# Learned estimates of DFT results for materials that may not exist

SnV2(P2O7)2 (space group P1)
functional: ML-r²SCAN+U
remark: without LO-TO splitting
highest zone-center phonon: 1231 cm-1